Predictions of a model fitted to DFT for materials that may not exist:

Calculations on fcc cobalt(110)/MgAl₂C₂(0001) with ML-r2SCAN+rVV10 with HSE06 band edges (remark: this method failed a lab check) yield an electron barrier of 1.58 eV. With ML-r2SCAN+rVV10 with HSE06 band edges, we obtain for ruthenium dioxide (100)/cubic germanium telluride (100) (remark: this method failed a lab check) an electron barrier of 0.50 eV. Calculations on P-6m2 WC(10-10) on Pnnm InS(100), fit 2 with ML-r2SCAN+rVV10 with HSE06 band edges (remark: this method failed a lab check) yield an electron barrier of 0.24 eV. With ML-r2SCAN+rVV10 with HSE06 band edges, we obtain for Pm-3m YPt3(100) on Pm-3m LaAlO3(100) (remark: this method failed a lab check) an electron barrier of 1.21 eV. Calculations on zinc(101̄0)/Ga₇Te₁₀(011̄2) with ML-r2SCAN+rVV10 with HSE06 band edges (remark: this method failed a lab check) yield an electron barrier of 0.86 eV. Calculations on Gd₂BiO₂(101)/bismuth selenide (0001) with ML-r2SCAN+rVV10 with HSE06 band edges (remark: this method failed a lab check; 4f levels left out) yield an electron barrier of -0.82 eV. Calculations on palladium(111)/gallium antimonide (110) with ML-r2SCAN+rVV10 with HSE06 band edges (remark: this method failed a lab check) yield an electron barrier of 0.41 eV. With ML-r2SCAN+rVV10 with HSE06 band edges, we obtain for Fm-3m Ca(110) on Pnma GeS(100) (remark: this method failed a lab check) an electron barrier of 0.42 eV.